Q: What does an ML model of a dielectric-dependent hybrid + spin-orbit coupling give for a SrZr$_x$Ti$_{1-x}$O$_3$ (x = 0.5)/La$_x$Bi$_{1-x}$InO$_3$ (x = 0.5) heterostructure grown on SrTiO$_3$(001) (remark: this method failed a lab check)?
A: The conduction-band offset (second layer minus the first layer) is 0.32 eV.

Task: estimate the ML model of a dielectric-dependent hybrid + spin-orbit coupling result for an Y$_x$Bi$_{1-x}$ScO$_3$ (x = 0.5)/Ba$_x$Sr$_{1-x}$TiO$_3$ (x = 0.5) heterostructure grown on Ba$_{0.5}$Sr$_{0.5}$TiO$_3$(001) (remark: this method failed a lab check).
Answer: conduction-band offset (second layer minus the first layer) -1.60 eV

Q: What does an ML model of a dielectric-dependent hybrid + spin-orbit coupling give for a BiScO$_3$/BaHf$_x$Sn$_{1-x}$O$_3$ (x = 0.75) heterostructure grown on BiSc$_{0.75}$In$_{0.25}$O$_3$(001) (remark: this method failed a lab check)?
A: The conduction-band offset (second layer minus the first layer) is 1.56 eV.

Q: What does an ML model of a dielectric-dependent hybrid + spin-orbit coupling give for Y0.5Bi0.5GaO3/LaGa0.5In0.5O3 on PrScO3(001) (remark: this method failed a lab check)?
A: The conduction-band offset (second layer minus the first layer) is 0.33 eV.

Task: estimate the ML model of a dielectric-dependent hybrid + spin-orbit coupling result for a β-(Al$_x$In$_{1-x}$)$_2$O$_3$ (x = 0.75)/β-Al$_{0.5}$In$_{0.25}$Ga$_{1.25}$O$_3$ heterostructure grown on β-Ga$_2$O$_3$($\bar{2}$01) (remark: this method failed a lab check).
Answer: conduction-band offset (second layer minus the first layer) -0.73 eV

Task: estimate the ML model of a dielectric-dependent hybrid + spin-orbit coupling result for a PbHf$_x$Ti$_{1-x}$O$_3$ (x = 0.25)/SrTiO$_3$ heterostructure grown on SrTiO$_3$(001) (remark: this method failed a lab check).
Answer: conduction-band offset (second layer minus the first layer) 0.18 eV

Q: What does an ML model of a dielectric-dependent hybrid + spin-orbit coupling give for a SrSn$_x$Ti$_{1-x}$O$_3$ (x = 0.75)/AgNbO$_3$ heterostructure grown on PbZr$_{0.25}$Ti$_{0.75}$O$_3$(001) (remark: this method failed a lab check)?
A: The conduction-band offset (second layer minus the first layer) is -1.86 eV.

Task: estimate the ML model of a dielectric-dependent hybrid + spin-orbit coupling result for SrZrO3/BiGaO3 on NdScO3(001) (remark: this method failed a lab check).
Answer: conduction-band offset (second layer minus the first layer) -1.46 eV

Q: What does an ML model of a dielectric-dependent hybrid + spin-orbit coupling give for SrHfO3/SrSnO3 on SrTiO3(001) (remark: this method failed a lab check)?
A: The conduction-band offset (second layer minus the first layer) is -2.03 eV.

Task: estimate the ML model of a dielectric-dependent hybrid + spin-orbit coupling result for a β-(Al$_x$Ga$_{1-x}$)$_2$O$_3$ (x = 0.125)/β-Ga$_2$O$_3$ heterostructure grown on β-Al$_{0.75}$Ga$_{1.25}$O$_3$(001) (remark: this method failed a lab check).
Answer: conduction-band offset (second layer minus the first layer) -0.20 eV

Task: estimate the ML model of a dielectric-dependent hybrid + spin-orbit coupling result for a SrZr$_x$Sn$_{1-x}$O$_3$ (x = 0.25)/LaAl$_x$Sc$_{1-x}$O$_3$ (x = 0.5) heterostructure grown on PbZr$_{0.25}$Ti$_{0.75}$O$_3$(001) (remark: this method failed a lab check).
Answer: conduction-band offset (second layer minus the first layer) 1.34 eV

Q: What does an ML model of a dielectric-dependent hybrid + spin-orbit coupling give for a Ba$_{0.5}$Pb$_{0.5}$Hf$_{0.5}$Ti$_{0.5}$O$_3$/PbZr$_x$Sn$_{1-x}$O$_3$ (x = 0.25) heterostructure grown on KNbO$_3$(001) (remark: this method failed a lab check)?
A: The conduction-band offset (second layer minus the first layer) is -0.35 eV.

Task: estimate the ML model of a dielectric-dependent hybrid + spin-orbit coupling result for a BaZr$_x$Ti$_{1-x}$O$_3$ (x = 0.25)/KTaO$_3$ heterostructure grown on BaZr$_{0.25}$Ti$_{0.75}$O$_3$(001) (remark: this method failed a lab check).
Answer: conduction-band offset (second layer minus the first layer) 0.22 eV

Task: estimate the ML model of a dielectric-dependent hybrid + spin-orbit coupling result for a PbSnO$_3$/Ba$_x$Pb$_{1-x}$HfO$_3$ (x = 0.5) heterostructure grown on BaTiO$_3$(001) (remark: this method failed a lab check).
Answer: conduction-band offset (second layer minus the first layer) 0.83 eV

Q: What does an ML model of a dielectric-dependent hybrid + spin-orbit coupling give for a BaZr$_x$Ti$_{1-x}$O$_3$ (x = 0.25)/NaSbO$_3$ heterostructure grown on CaTiO$_3$(001) (remark: this method failed a lab check)?
A: The conduction-band offset (second layer minus the first layer) is -0.66 eV.

Q: What does an ML model of a dielectric-dependent hybrid + spin-orbit coupling give for Ca0.5Pb0.5ZrO3/Ba0.5Sr0.5Zr0.75Hf0.25O3 on Sr0.5Ca0.5Zr0.75Ti0.25O3(001) (remark: this method failed a lab check)?
A: The conduction-band offset (second layer minus the first layer) is -0.22 eV.